Surrogate-model predictions

Q: What does surrogate HSE06 hybrid DFT give for a fluorine-for-oxygen substitution complexed with an aluminum-for-hafnium substitution in hafnon (hafnium orthosilicate)?
A: The binding energy (positive if they attract) (Al_Hf(-1) + F_O(-1) → Al_Hf–F_O(-2)) is -0.16 eV.

Q: What does ML-predicted HSE06 hybrid DFT give for Cl on N's site next to Ge on Ga's site in wurtzite GaN (P63mc)?
A: The binding energy (positive if they attract) (Cl_N(0) + Ge_Ga(+1) → Cl_N–Ge_Ga(+1)) is 0.55 eV.

Q: What does surrogate HSE06 hybrid DFT give for a silicon-for-zirconium substitution complexed with a nitrogen-for-oxygen substitution in ordered Hf0.5Zr0.5O2 (#7) (an ordered alloy)?
A: The binding energy (positive if they attract) (N_O(+3) + Si_Zr(0) → N_O–Si_Zr(+3)) is 2.14 eV.

Task: estimate the ML-estimated HSE06 hybrid DFT result for a zinc-for-silicon substitution complexed with a sulfur-for-silicon substitution in 4H-silicon carbide.
Answer: binding energy (positive if they attract) (S_Si(+2) + Zn_Si(-1) → S_Si–Zn_Si(+1)) 1.28 eV